1. Sr2Nb2O7(010)/Ir3Si(101): ML-r²SCAN+rVV10 (remark: this method failed a lab check) work of separation per unit area 1.17 J/m2
2. R-3m RbLuSe2(0001) on P-4m2 Ga2AsP(112) [zincblende (110)]: ML-r²SCAN+rVV10 (remark: this method failed a lab check) work of separation per unit area 0.27 J/m2